Values estimated by a neural network (not calculations):

## Hf24Si7CO64 [P-42m]
ML-r²SCAN results
electron band mass: 2.9 m₀

## C36H16F10O2 [P-1]
ML-r²SCAN+rVV10 results
electron band mass: 4.6 m₀

## monoclinic CuAs$_{2}$O$_{6}$ [C2/m]
ML-r²SCAN+U results
electron band mass: 4.3 m₀

## orthorhombic MgV$_{2}$O$_{6}$ [Pbca]
ML-r²SCAN+U results
electron band mass: 7.6 m₀

## monoclinic BaSnI$_{4}$ [C2/m]
ML-r²SCAN+rVV10 results
electron band mass: 0.49 m₀

## triclinic GaGeCO$_{6}$ [P$\bar{1}$]
ML-r²SCAN+U+rVV10 results
electron band mass: 4.0 m₀

## monoclinic Y$_{6}$C$_{3}$OS$_{2}$ [C2/m]
ML-HSE results
electron band mass: 0.243 m₀

## triclinic Ca$_{2}$Co(SO$_{3}$)$_{3}$ [P$\bar{1}$]
ML-r²SCAN+U+rVV10 results
electron band mass: 36 m₀

## cubic Pb$_{2}$TeCl$_{6}$ [Fm$\bar{3}$m]
ML-HSE06 with spin-orbit coupling where it matters results
electron band mass: 0.52 m₀

## Ca8Mn15BeP16 [P1]
ML-r²SCAN results
electron band mass: 2.58 m₀

## tetragonal CsLi$_{2}$BaCl$_{5}$ [P4/mmm]
ML-r²SCAN+rVV10 results
electron band mass: 0.74 m₀

## trigonal YBiMoO$_{6}$ [P$\bar{3}$1c]
ML-r²SCAN results
electron band mass: 0.90 m₀

## Cs3Li3Be2CdTe6 [P-31m]
ML-r²SCAN+rVV10 results
electron band mass: 0.50 m₀

## Li7V7ZnSe9S7 [P63mc]
ML-r²SCAN results
electron band mass: 4.6 m₀

## triclinic PrMnN$_{3}$ [P$\bar{1}$]
ML-r²SCAN results
electron band mass: 1.37 m₀

## Ba2BiV2O7(PO4) [P21/c]
ML-r²SCAN results
electron band mass: 8.7 m₀